Surrogate-model predictions for real and hypothetical materials

Cs2Mn2Te3S (space group P-1) by ML-r2SCAN+rVV10 -> CB1–CB2 separation 0.2 eV
Pb15HfS17 (space group Pmm2) by ML-r2SCAN and r2SCAN+rVV10 -> optical index n 3.4
RuAl(110) on MoSi-ended Mo3Si(001) (A15 structure) by ML-r2SCAN+rVV10 (remark: this method failed a lab check) -> angle of contact 57 deg
LiYS2 (space group P-3m1) by ML-DFT-r2SCAN -> phonon free energy Fph(100 K) 35 meV per atom
Sc3FeSiS7 (space group I4mm) by ML-r2SCAN+U -> ΘD 413 K
Mg4P6N12O (space group P3) by ML-DFT-r2SCAN -> electron polaron mass 0.6 m₀
Cu3TaTe4 (copper tantalum telluride) (space group P-42m), temperature: 300 K by ML-r2SCAN+rVV10 -> median free path of the heat carriers 88 nm
YMgScZrO6 (space group R3) by ML-DFT-r2SCAN -> estimated direct gap Eg^dir 5.2 eV
cubic CdS(110) covered by Mg2Ge(111) by ML-r2SCAN+rVV10 -> shortest interatomic distance across the interface 2.4 Å
Ho2Co2Cu (space group Cmmm) by ML-DFT-r2SCAN -> Pugh ratio (K/G) 2.5
AcSc(AsO4)2 (space group I-4m2) by ML-DFT-r2SCAN -> ω_max 931 1/cm
YV4Al6 (space group P-6m2) by ML-DFT-r2SCAN -> interband contribution to ε2 at 2 eV 23